Estimates, from a fitted model

For each compound: ML-estimated average atomic volume [Å³]; ML-estimated melting point [K]; ML-estimated formation enthalpy [eV/atom]; ML-estimated Debye θ [K]; ML-estimated bulk modulus B [gigapascals]
Rb2HfI6 | 42.3 990 -1.41 108 12
Nb0.6Ta1.4Bi2PbO9 | 13.90 1438 -2.16 326 90
AlRbP2O7 | 13.30 1340 -2.80 496 60
Rh0.94Al0.06B (Pnma, orthorhombic) | 10.10 1816 -0.46 514 270
Ti3Pd4As4 | 16.05 1363 -0.72 294 140
C7H2IF4NO | 13.18 497 -0.55 186 10
SnMnAg2S4 | 23.4 1134 -0.51 210 52
HfPtBa2O6 | 13.82 2419 -2.77 414 170
Ni8In41 | 22.6 564 -0.12 193 61
AlNaSbO4F | 11.41 1638 -2.55 533 110
MgK2I4H4Se2 | 29.0 544 -0.85 132 12
Cd3Cr2Mn3O12 | 11.56 1575 -1.89 414 160
K2Ge0.75Si0.25F6 | 14.41 813 -3.09 261 26
P213 TeHg7P4Br6 | 27.2 651 -0.40 128 28
Ti2RbBaF11 | 14.89 759 -3.68 264 28
Rh7Bi16Na6 | 25.3 851 -0.27 140 50
TbLiO2 | 13.09 2077 -3.20 426 110
ScSiBi2O6 | 13.27 1484 -2.40 355 100
TmSi2S2 (P4/nmm, tetragonal) | 19.27 1564 -1.16 374 80
AlBaKS3 | 27.7 1346 -1.88 232 29
H4C8SCl2F4 | 13.27 417 -0.41 198 9
CaH4Ir0.97Pt0.03O2F6 | 10.94 647 -1.98 297 32
Pna21 CeBr2O6F2 | 15.44 589 -1.34 233 29
Ti2ZnH10N2ClO2 | 9.96 657 -0.88 397 30